Formula & Symmetry & Method & Visible light transmission (VLT) through a 10 nm film [%] \\
\hline
Nd3Ga3Ru7Pt2Rh4 & P63/mmc & ML-DFT (r2SCAN) & 16.7 \\
Y$_{3}$Sc$_{2}$Ga$_{9}$ & #71 & ML-DFT (r2SCAN) & 21.3 \\
hexagonal PuGa$_{3}$ & - & ML-DFT (r2SCAN) & 16.5 \\
Mg$_{9}$Ti$_{3}$InPt$_{9}$ & #15 & ML-DFT (r2SCAN) & 23.8 \\